Machine-learning estimates for materials that may not exist (not simulated directly):

Formula  Functional  Remark  Conduction band offset (La₁O₀.₉₁N₀.₃₉ minus GaN) [eV]
amorphous La1O0.91N0.39 on GaN  ML-r2SCAN with hybrid band edges  a learned potential made the glass; this method failed a lab check  0.5